Predictions of a model fitted to DFT for real and hypothetical materials (not first-principles results):

Task: estimate the ML-PBEsol with spin–orbit coupling result for YZr2N2 (Immm).
Answer: room-temperature resistivity 28.8 μΩ cm